Learned estimates of DFT results for possibly hypothetical materials (not simulated directly):

## BaCo$_4$P$_{12}$ [Im-3]
ML-r²SCAN results
resistivity times mean free path: 30.2 ×10⁻¹⁶ Ω m²

## Ba$_2$Ni$_3$ZnGa$_4$ [P-4m2]
ML-r²SCAN results
resistivity times mean free path: 14.6 ×10⁻¹⁶ Ω m²

## Nb$_3$CrRu$_2$ [Cmmm]
ML-r²SCAN results
resistivity times mean free path: 15.1 ×10⁻¹⁶ Ω m²

## HoZn$_6$Cu [P4/mmm]
ML-r²SCAN results
resistivity times mean free path: 11.3 ×10⁻¹⁶ Ω m²

## Co$_2$Li$_2$Rh [C2/m]
ML-r²SCAN results
resistivity times mean free path: 13.7 ×10⁻¹⁶ Ω m²

## Mg$_2$Rh$_4$Bi$_3$ [C2/m]
ML-r²SCAN results
resistivity times mean free path: 21.3 ×10⁻¹⁶ Ω m²

## Ba2RaTcO6 [P21/c]
ML-r²SCAN results
resistivity times mean free path: 466 ×10⁻¹⁶ Ω m²

## ThPt$_6$Ag$_6$ [Immm]
ML-r²SCAN results
resistivity times mean free path: 17.2 ×10⁻¹⁶ Ω m²

## Au$_8$Mg$_2$Ga [C2/m]
ML-r²SCAN results
resistivity times mean free path: 14.0 ×10⁻¹⁶ Ω m²

## Ca6Co7Si2Ge4Ir [Immm]
ML-r²SCAN results
resistivity times mean free path: 31.7 ×10⁻¹⁶ Ω m²

## PtSb$_3$Se$_8$ [C2/m]
ML-r2SCAN+rVV10 results
resistivity times mean free path: 40.2 ×10⁻¹⁶ Ω m²

## Ti$_3$V$_8$Pt [R3m]
ML-r²SCAN results
resistivity times mean free path: 13.7 ×10⁻¹⁶ Ω m²